Task: estimate the ML-r²SCAN result for the LaZrPd6 (113) surface (space group P4/mmm).
Answer: electron work function 3.8 eV